These calculated values have been blurred a little, so none is exact

approximate HSE06 gives O at an interstitial site immediately neighbouring H at an interstitial site in m-HfO2 a thermodynamic charge transition level (-1/-3) from the valence band of 4.97 eV.